Within ML-r²SCAN+rVV10 shifted to the HSE06 gap, rhombohedral Bi2 S2 Te1 (space group R3m, no. 160) is found to have a predicted onset above band gap of 0.192 eV.
monoclinic I1 Si1 Te1 (space group C2/m, no. 12) was studied in ML-r²SCAN+rVV10 shifted to the HSE06 gap, where its predicted onset above band gap equals 0.387 eV.
tetragonal Mo1 O6 Sn1 Th1 (space group P4₂nm, no. 102) was studied in ML-r²SCAN shifted to the HSE06 gap, where its predicted onset above band gap equals 0.087 eV.
KMg3Zn3H3Se8 (space group R-3m) was studied in ML-r²SCAN+rVV10 shifted to the HSE06 gap, where its predicted onset above band gap equals 0.265 eV.
Within ML-r²SCAN+rVV10 shifted to the HSE06 gap, trigonal Cl3 I1 S3 Se1 W3 (space group P3m1, no. 156) is found to have a predicted onset above band gap of 0.631 eV.
rhombohedral Na1 Sb1 Se1 Te1 (space group R3m, no. 160) was studied in ML-r²SCAN+rVV10 shifted to the HSE06 gap, where its predicted onset above band gap equals 0.334 eV.
Within ML-r²SCAN shifted to the HSE06 gap, BaCeAg2F8 (space group Pmmm) is found to have a predicted onset above band gap of 0.052 eV.
BaHgGeS4 (space group Ama2) was studied in ML-r²SCAN+rVV10 shifted to the HSE06 gap, where its predicted onset above band gap equals 0.392 eV.
orthorhombic K₂Be(C₂O₄)₂ (potassium beryllium oxalate) (space group Pnma, no. 62) was studied in ML-r²SCAN shifted to the HSE06 gap, where its predicted onset above band gap equals 0.076 eV.
rhombohedral K1 O8 Se2 V1 (space group R3̄, no. 148) was studied in ML-r²SCAN+U shifted to the HSE06 gap, where its predicted onset above band gap equals 0.307 eV.
orthorhombic Cu1 Se3 Sn1 Y1 (space group Cmcm, no. 63) was studied in ML-r²SCAN shifted to the HSE06 gap, where its predicted onset above band gap equals 0.524 eV.
Within ML-r²SCAN shifted to the HSE06 gap, monoclinic Hf2 O12 P2 Te1 (space group Cc, no. 9) is found to have a predicted onset above band gap of 0.158 eV.
Within ML-r²SCAN+rVV10 shifted to the HSE06 gap, monoclinic Al1 As2 In1 Te1 Zn1 (space group Cm, no. 8) is found to have a predicted onset above band gap of 0.105 eV.
Sr2GaGeP (space group P21/m) was studied in ML-r²SCAN+rVV10 shifted to the HSE06 gap, where its predicted onset above band gap equals 0.582 eV.
monoclinic Ag1 As4 Ba4 Se7 Tm1 (space group C2/c, no. 15) was studied in ML-r²SCAN+rVV10 shifted to the HSE06 gap (remark: 4f levels left out), where its predicted onset above band gap equals 0.276 eV.
orthorhombic Cs1 Pt1 Se1 (space group Pmma, no. 51) was studied in ML-r²SCAN+rVV10 shifted to the HSE06 gap, where its predicted onset above band gap equals 0.402 eV.